Neural-network predictions for real and hypothetical materials (not simulated directly).

largely disordered AuRu/a-Al2O3 / ML-r²SCAN (remark: a learned potential made the glass; this method failed a lab check) / WF_eff 5.03 eV
Ta4ZnC3 (space group P63/mmc), (11-22) surface / ML-RPBE / RPBE-calculated hydrogen adsorption energy ΔE_H* -0.83 eV
Sr6AlGaSb3As3 (space group Cc) / ML-r²SCAN and r²SCAN+rVV10 / electronic contribution to the dielectric constant 9.1
KPd2Au2 (space group P42/mnm) / ML-r²SCAN / intrinsic resistivity at 300 K 13.4 μΩ·cm
single-layer HfSe2 on an Al(100) electrode / ML-r²SCAN+rVV10 with HSE06 band edges (remark: this method failed a lab check) / n-type SBH 0.26 eV
two-layer Nb3Br8 / ML-r²SCAN+rVV10 (remark: this method failed a lab check) / work of separation W_sep 0.235 J/m^2
hexagonal MnBi(10-10) deposited on tetragonal CuInSe2(110) / ML-r²SCAN+rVV10 with HSE06 band edges (remark: this method failed a lab check) / n-type SBH -0.08 eV
CaZrO3(001)–Cu(001) interface / ML-r²SCAN+rVV10 with HSE06 band edges / n-type SBH 1.81 eV
Ba8Sr2LaPa3Rh2O24 (space group P-1) / ML-HSE06 / estimated bandgap energy 1.42 eV
monolayer h-BN on TiN(100) / ML-r²SCAN+rVV10 / unrelaxed work of adhesion 0.41 J/m^2
Sc2SnN (space group P63/mmc) / ML-r²SCAN / intrinsic resistivity at 300 K 17.5 μΩ·cm
Hf2Co2Ga (space group Immm) / ML-r²SCAN / rigidity modulus 60 GPa
Tc-doped Pt at 400 K / ML-r²SCAN / grain-boundary segregation free energy ΔG_seg 0.00 eV
Na3LaNb2O6 (space group P63/mmc), temperature: 300 / ML-r²SCAN / direction-averaged phonon thermal conductivity of the isotopically pure crystal at 300 K from the Boltzmann transport equation with r2SCAN 11.2 W/mK
CsRbReTcO8 (space group P-3m1), Rb interstitial migration, ion charge: 2, path: the easiest / ML-r²SCAN on a learned potential's paths / activation barrier for hopping 0.40 eV
Y6Be7Al2Cu2Pt(10-11) surface (space group R-3m) / ML-r²SCAN / specific surface energy 1.37 J/m^2
amorphous As40Si17Te43 / ML-r²SCAN+D3 (remark: a learned potential made the glass) / ΔE_form 0.08 eV atom⁻¹
TiCo2ZnC2 (space group P63/mmc) / ML-r²SCAN / estimated bandgap energy 0.00 eV
glassy 35La2O3–60.1SiO2–4.9Al2O3 (mol%) / ML-r²SCAN+rVV10 (remark: a learned potential made the glass) / per-atom formation energy -3.46 eV atom⁻¹
AlTi/a-HfO2 / ML-r²SCAN (remark: a learned potential made the glass; this method failed a lab check) / WF_eff 3.61 eV
amorphous Co69Sn10Sc12B9 / ML-r²SCAN (remark: a learned potential made the glass) / per-atom formation energy 0.01 eV atom⁻¹
KCu2NbSe4 (space group Ama2), Fe-for-Se substitution / ML-HSE06 (remark: further charges may be stable) / (0/-) defect level above the top of the valence band 1.48 eV
glassy Al39Ge30S31 / ML-r²SCAN+rVV10 (remark: a learned potential made the glass) / E 79 GPa
bilayer AsCl (space group 194) / ML-r²SCAN+rVV10 (remark: this method failed a lab check) / work of separation W_sep 0.214 J/m^2